Every entry in this file is a machine-learned estimate of what the listed functional would return, not a calculated or measured result. Some random noise has been added.

In the surrogate DFT-HSE06 description of Cl at an interstitial site trapped by the SbV cluster in diamond cubic Si (Fd-3m), the trap binding energy (last interstitial only, all species neutral, positive if trapped) is 3.58 eV.
Checked the surrogate DFT-HSE06 interstitial binding energy (relative to the existing neutral cluster and a distant neutral interstitial, positive if bound) for the Ni_i defect trapped by a vacant site bordered by four As in substitutional positions in diamond cubic Si (Fd-3m) and got about 2.2 eV.
Based on surrogate DFT-HSE06, the interstitial-to-cluster binding energy for a vacancy decorated with three Ge on adjacent substitutional sites in diamond cubic silicon (Fd3̄m, cubic) after capturing the Pt_i defect (remark: all defects neutral) is estimated at 4.3 eV.
The table lists the surrogate DFT-HSE06 complex binding energy (isolated defects minus complex) for neutral defects for the Cr interstitial complexed with a substitutional Sr dopant (Cr(i)–Sr(Ge)) in diamond-cubic germanium as 2.4 eV.
The binding energy for neutral pair from neutral constituents (energy released on pairing) that surrogate DFT-HSE06 assigns to W on Si's site next to interstitial H in diamond cubic Si (Fd-3m) is 2.3 eV.
Based on surrogate DFT-HSE06, the interstitial trapping energy (energy before capture minus energy after, neutral charge states throughout) for a single W interstitial attached to the Sb2V cluster in diamond-cubic Ge (Fd-3m) is estimated at 2.1 eV.
In this work, the pairing energy (> 0 is attractive) for neutral defects for a pair made of substitutional nitrogen and a sulfur interstitial in α-Ge at the surrogate DFT-HSE06 level is 2.2 eV.
Surrogate DFT-HSE06 puts the interstitial-to-cluster binding energy for Li at an interstitial site added to the S3V cluster in diamond cubic Si (Fd-3m) (remark: all defects neutral) at 1.7 eV.
The trap binding energy (last interstitial only, all species neutral, positive if trapped) for the complex formed when one Ti atom in an interstitial position joins the B2V complex in Si, according to surrogate DFT-HSE06, is 4.0 eV.
The table lists the surrogate DFT-HSE06 trap binding energy (last interstitial only, all species neutral, positive if trapped) for a dopant-vacancy complex of composition Be3V in Si-I with an interstitial Ag atom attached as 3.3 eV.
In the surrogate DFT-HSE06 description of the O_Si–Ptᵢ center in Si-I, the pair binding energy for neutral pair from neutral constituents (energy cost of separating the pair) is 2.4 eV.
Our surrogate DFT-HSE06 estimate of the interstitial trapping energy (energy before capture minus energy after, neutral charge states throughout) for a vacancy decorated with three Al on adjacent substitutional sites in Si-I with interstitial Ti attached is 1.8 eV.
Here the binding energy of the complex for neutral defects (isolated defects minus complex) for the Co_Ge–Cd_Ge center in germanium (Ge) is given by surrogate DFT-HSE06 as 0.3 eV.
With exchange and correlation described by surrogate DFT-HSE06, the cluster binding energy (isolated neutral vacancy and dopants minus the neutral cluster) for a dopant-vacancy complex of composition MgSb2V in diamond cubic Si (Fd-3m, no. 227) is 5.6 eV.
Surrogate DFT-HSE06 puts the trapping energy (energy released when the neutral cluster binds one more neutral interstitial) for a single Hf interstitial added to a single AlV defect in Si-I at about 2.7 eV.
The binding energy for neutral defects (energy released on pairing) for B on Si's site next to Co on Si's site in zinc-blende SiGe (F-43m, an ordered alloy), according to surrogate DFT-HSE06, is about 0.3 eV.
